# Predictions of a model fitted to DFT for materials that may not exist

| formula | space group | theory | average speed of sound [km/s] |
|---|---|---|---|
| trigonal Zn2Mn | P31m | ML-r2SCAN | 2.87 |
| rhombohedral Ir2Sn9Ga7In3Sc | R3 | ML-r2SCAN | 1.94 |